Estimates for ideal, clean interfaces

Calculations on HfH₂(112) with a Ru₂B₃(101̄2) overlayer with estimated r2SCAN+rVV10 yield a work of separation of 3.43 J/m^2.
Calculations on CuSe₂(101) with a HfN(100) overlayer with estimated r2SCAN+rVV10 yield a work of separation of 2.49 J/m^2.